Estimates, from a fitted model

# ML-estimated characteristic Debye temperature [kelvins]
Ag1 Sb1, 160
NbTaTiMn, 300
Sm0.01Y0.99B6, 700
Cu1 K1 Nb1 Te3, 160
F2 In2 O1 Sb2 Sr2, 210
Pr0.3483Mg3Bi0.1492Sb1.4925Te0.01, 250
La3Y2Pd6, 190
Cu2 O1 Zr4, 280
In2 Lu1, 200
LiMoO7Sb2 (P21), 300
CrGaCo1.44Fe0.56, 390
Cr9 Cu2 Hf4 Sb9, 290
Nb0.4Er0.6, 190
Au0.78Fe0.22, 180
PrIr2P2, 300
As1 Ni1 S3 Sc1 Sr2, 290
Dy1 Pt2 Sb2, 190
Tl0.93In0.8Si0.07Se2, 140
YCu0.05Pd0.95Tl, 200
Hf1 Ir1, 230
Br1 Cr1 Se1, 210
K3Sb2, 170
CaGa0.41Al0.59Ge, 310
B5 Fe2 N1 O9, 710